Estimated by a model fitted to DFT

When Fd-3m Fe3O4(100) on Pm-3m ScAl3(110) is calculated with estimated r2SCAN+rVV10, the separation work is 2.5 J m⁻².